Surrogate-model predictions

## cuprous oxide [Pn3̄m, No. 224], diffusion of interstitial K, cuprite, +1 charge state
surrogate r²SCAN results
migration barrier: 0.29 eV

## carbon [Fd3̄m, No. 227], vacancy-assisted diffusion of substitutional Au on C sites, diamond-cubic, +1 charge state
surrogate r²SCAN results
migration barrier: 8.31 eV

## GaAs [F-43m], Hf migration by the interstitial mechanism, zinc-blende, charge +4
estimated HSE06 results
migration barrier: 2.37 eV

## germanium [Fd3̄m, No. 227], vacancy-assisted diffusion of substitutional W on Ge sites, diamond-cubic, +1 charge state
ML-predicted r²SCAN results
migration barrier: 1.59 eV

## Cu [Fm-3m], Zn migration by the vacancy mechanism, fcc, on Cu's site, paired with a vacancy of Cu
estimated r²SCAN results
migration barrier: 0.77 eV

## SiC [P63mc], Y migration by the vacancy mechanism, 4H, on Si's site, paired with a vacancy of Si, charge +1
estimated HSE06 results
migration barrier: 6.19 eV

## silicon [Fd3̄m, No. 227], diffusion of interstitial I, diamond-cubic, +1 charge state
surrogate HSE06 results
migration barrier: 1.89 eV

## NiSi [Pnma], Cd migration by the vacancy mechanism, orthorhombic, on Si's site, paired with a vacancy of Si
ML-r²SCAN results
migration barrier: 1.87 eV

## alumina [C2/m, No. 12], diffusion of interstitial Cu, θ-phase, +2 charge state
ML-predicted r²SCAN results
migration barrier: 0.26 eV

## lithium tantalate [R3c, No. 161], diffusion of interstitial vanadium, rhombohedral, +2 charge state
ML-HSE06 results
migration barrier: 2.28 eV

## gallium nitride [P6₃mc, No. 186], diffusion of interstitial Ag, wurtzite, +1 charge state
surrogate r²SCAN results
migration barrier: 0.78 eV

## Y3Al5O12 [Ia-3d], In migration by the interstitial mechanism, garnet, charge +1
ML-HSE06 results
migration barrier: 0.73 eV

## YOF [R-3m], Hf migration by the interstitial mechanism, rhombohedral, charge 0
estimated HSE06 results
migration barrier: 1.87 eV

## germanium dioxide [P3₁21, No. 152], diffusion of interstitial Mo, α-quartz, +4 charge state
surrogate r²SCAN results
migration barrier: 1.43 eV

## zirconium nitride [Fm3̄m, No. 225], vacancy-assisted diffusion of substitutional S on N sites, rock-salt
surrogate r²SCAN results
migration barrier: 3.85 eV

## MoS2 [P63/mmc], W migration by the interstitial mechanism, bulk 2H, charge +6
surrogate HSE06 results
migration barrier: 1.69 eV

## titanium dioxide [P4₂/mnm, No. 136], diffusion of interstitial P, rutile, +3 charge state
surrogate r²SCAN results
migration barrier: 1.34 eV

## gallium oxide [C2/m, No. 12], diffusion of interstitial H, β-phase, -1 charge state
ML-estimated r²SCAN results
migration barrier: 0.96 eV

## GaInAs₂ [P4̄m2, No. 115], diffusion of interstitial F, ordered zinc-blende, +1 charge state
ML-predicted r²SCAN results
migration barrier: 1.05 eV

## BAs [F-43m], La migration by the interstitial mechanism, zinc-blende, charge +3
estimated r²SCAN results
migration barrier: 2.49 eV

## hafnium oxide [Pca2₁, No. 29], diffusion of interstitial Fe, polar orthorhombic, +3 charge state
surrogate r²SCAN results
migration barrier: 2.71 eV

## boron nitride [P6₃/mmc, No. 194], vacancy-assisted diffusion of substitutional Br on N sites, hexagonal, +3 charge state
estimated HSE06 results
migration barrier: 4.52 eV

## tin dioxide [P4₂/mnm, No. 136], diffusion of interstitial Sb, rutile, -1 charge state
estimated r²SCAN results
migration barrier: 0.95 eV

## GaP [F-43m], Nb migration by the interstitial mechanism, zinc-blende, charge +1
ML-estimated r²SCAN results
migration barrier: 1.45 eV